ML-r2SCAN predicts that orthorhombic La2Pd2Mn [#43] has a formation energy from the elements of -0.60 eV atom⁻¹.
ML-HSE06 predicts that rhombohedral KTaTe3O12 [#148] has a formation energy from the elements of -1.41 eV atom⁻¹.